Values estimated by a neural network for materials that may not exist (not first-principles results).

When Sr2CaHf6N6O6 (C2) is calculated with ML-r2SCAN, the mean electron effective mass is 0.7 electron masses.

When Sr3ZnCu6Ag2SnPt2 (P3) is calculated with ML-r2SCAN, the shear modulus is 23 GPa.

When Sr2Mg5SnRhAu2 (C2/m) is calculated with ML-r2SCAN, the estimated band gap is 0.0 eV.

We ran ML-r2SCAN+rVV10 on the InOI bilayer (remark: this method failed a lab check) and found that its work of separation is 0.23 J/m².

When a dilute solid solution of sulfur in fcc chromium metal is calculated with ML-r2SCAN, the heat of solution from its element is 1.1 eV.

When Ti5MoIr6 (Immm) is calculated with ML-vdW-DF-cx, the formation energy is -0.8 eV per atom.

We ran ML-r2SCAN on the (010) surface plane of CASN (Cc) and found that its ionization potential is 4.6 eV.

We ran ML-HSE06+SOC on the In0.375Al0.625As0.5625Sb0.4375–InGaAs (75% In) heterointerface grown on InAs0.75Sb0.25(001) (remark: this method failed a lab check) and found that its electron barrier from the first layer into the second is -0.9 eV.

When Li21In2Sn6Bi7 (P63mc) is calculated with ML-r2SCAN+rVV10, the plasma frequency is 1.0 eV.

When Ar(111) with a ScAlN2(010) [wurtzite (10-10)] overlayer is calculated with ML-r2SCAN+rVV10 with HSE06 band edges, the valence offset (film less substrate) is 6.3 eV.

We ran ML-r2SCAN+rVV10 on amorphous Hf43Al42Zr15 oxide (remark: a learned potential made the glass) and found that its density is 6.7 g/cm³.

We ran ML-HSE06+SOC on the SiGe (28.125% Ge)–In0.75Ga0.25As0.3125P0.6875 heterointerface grown on In0.3125Ga0.6875As(110) (remark: this method failed a lab check) and found that its electron barrier from the first layer into the second is 0.2 eV.

We ran ML-r2SCAN on amorphous ZrO2 with a crystalline IrMo metal gate, interfacial oxygen 7 nm⁻² (remark: a learned potential made the glass) and found that its unrelaxed work of separation is 2.8 J/m².

We ran ML-r2SCAN on the (01-12) surface plane of TaAsO4 (P3121) and found that its ionization potential is 7.3 eV.

When ZnSe0.25Te0.75/Cd0.0625Mg0.9375S0.6875Se0.3125 on InP(001) is calculated with ML-HSE06+SOC (remark: this method failed a lab check), the electron barrier from the first layer into the second is -0.1 eV.

We ran ML-PBE0 on BiAl(GaO3)2 (C2) and found that its static dielectric constant is 13.

When the NbB2/β-Ga2O3(001) contact is calculated with ML-r2SCAN, the interface energy is 1.6 J/m².

When amorphous HfO2 with a crystalline HfTaC2 metal gate is calculated with ML-r2SCAN (remark: a learned potential made the glass), the unrelaxed work of separation is 2.0 J/m².

We ran ML-r2SCAN on amorphous HfO2 with a largely disordered ZrTi metal gate (remark: a learned potential made the glass; this method failed a lab check) and found that its effective work function is 3.6 eV.

When Li11Np3Ni6Bi2S22 (C2) is calculated with ML-r2SCAN, the formation energy is -1.1 eV per atom.

We ran ML-r2SCAN+rVV10 with HSE06 band edges on Si(100) with an AlN(10-10) overlayer and found that its valence offset (film less substrate) is -2.8 eV.

When amorphous Si78Ti22 oxide is calculated with an ML model of a learned potential, the density is 2.4 g/cm³.

When amorphous Lu68Ge32 oxide is calculated with ML-r2SCAN (remark: a learned potential made the glass), the static dielectric constant is 13.

When the (01-13) surface plane of Cu3HgTe4 (P3m1) is calculated with ML-r2SCAN+rVV10, the surface energy is 0.4 J/m².

We ran ML-r2SCAN on MoN on InAs(001) and found that its interface energy is -2.2 J/m².

When the (10-1) surface plane of Mo2SnS2 (P21/m) is calculated with ML-r2SCAN, the work function is 4.5 eV.

When the (11-20) surface plane of YScAl6 (R3c) is calculated with an ML model of the study of adsorption in HSE06+D4 (starting from r2SCAN's structures), the adsorption energy of H by HSE06+D4 is -0.6 eV.

When Ni(111)/Y2SiO5(001) is calculated with ML-r2SCAN+rVV10 (remark: this method failed a lab check), the work of separation is 1.2 J/m².

When a-Ge14S69Ag17 is calculated with ML-r2SCAN with HSE06's shift (remark: a learned potential made the glass; this method failed a lab check), the estimated Tauc gap is 1.5 eV.

When HfSiS(001) on top of K3AuO(100), lattice match 2 is calculated with ML-r2SCAN+rVV10 (remark: this method failed a lab check), the work of separation is 0.6 J/m².

We ran ML-r2SCAN+D3 on amorphous Ge24Si8Te68 (remark: a learned potential made the glass) and found that its formation energy is 0.1 eV/atom.

We ran ML-r2SCAN with HSE06 band edges on the phosphorus self-interstitial in Zr3O3P2 (Cm) (remark: further charges may be stable) and found that its transition level above valence band (0/-1) is 1.0 eV.